Output of a DFT surrogate for materials that may not exist (not first-principles results)

With ML-r2SCAN+rVV10, we obtain for the (001) surface of SnO2 [C2/m] an ionization energy of 7.82 eV.

Calculations on a cubic Zn2Co3AlS8(310) slab [P-43m] with ML-r2SCAN+rVV10 yield an ionization energy of 5.56 eV.

Calculations on an orthorhombic LiPr4CuO8(112) slab [Cmmm] with ML-DFT-r2SCAN (remark: 4f levels left out) yield an ionization energy of 5.64 eV.

Calculations on a monoclinic Th2FeTcN6(010) slab [P21/c] with ML-DFT-r2SCAN yield an ionization energy of 4.65 eV.

Calculations on the (100) surface of SbI [C2/m] with ML-r2SCAN+rVV10 yield an ionization energy of 5.46 eV.

Calculations on the (210) surface of TlPS4 [I-4] with ML-r2SCAN+rVV10 yield an ionization energy of 6.17 eV.

Calculations on a monoclinic YBi3Ta12O36(010) slab [Cm] with ML-DFT-r2SCAN yield an ionization energy of 7.12 eV.

Calculations on the (001) surface of ZnInAlO4 [P2/m] with ML-DFT-r2SCAN yield an ionization energy of 6.88 eV.